Estimated by a model fitted to DFT

Crystal & Method & Remark & Ideal work of separation [J m-2] \\
\hline
cerium(001) coating on N-terminated Ti$_3$AlN(001) & ML-r2SCAN+rVV10 & this method has passed no lab check, and failed one on pairs that react & 2.3 \\
Pm-3m FeCo(110)/Pmc2$_1$ AlGaN$_2$(100) [wurtzite (11-20)] & ML-r2SCAN+rVV10 & this method failed a lab check: work of separation & 2.2 \\
Fd-3m Bi2Ir2O7(110) on Pm-3m Ni3Ge(110) & ML-r2SCAN+rVV10 & - & 3.3 \\
P4$_1$32 Nb$_3$Al$_2$C(100)/Fm-3m magnesium sulfide (100) & ML-r2SCAN+rVV10 & this method failed a lab check: work of separation & 1.3 \\
Fm-3m tantalum carbide (100)/Pnma titanium monoboride (001) & ML-r2SCAN+rVV10 & - & 4.5 \\
strontium(111) coating on polar orthorhombic hafnia-type zirconia(100) & ML-r2SCAN+rVV10 & this method failed a lab check: a work of adhesion's change between two substrates & 1.5 \\
Pnnm platinum digermanide (010)/Pnma Ru$_2$Si(001) & ML-r2SCAN+rVV10 & - & 3 \\
P42/mnm TaO2(100) on P63/mmc La(0001) & ML-r2SCAN+rVV10 & - & 1.8 \\
Pm-3m TiRe(100)/P4$_2$/mnm magnesium fluoride (101) & ML-r2SCAN+rVV10 & this method failed a lab check: work of separation & 0.7 \\
I4/mmm NbPd$_3$(001)/Pm-3m polonium(100) & ML-r2SCAN+rVV10 & - & 2 \\
Fd-3m LiGa(111) on P4/mmm TiAlN2(001) [rock salt (100)] & ML-r2SCAN+rVV10 & - & 1.4 \\
Pm-3m TiRe(111)/Pm-3m NdCd(100) & ML-r2SCAN+rVV10 & - & 3.7 \\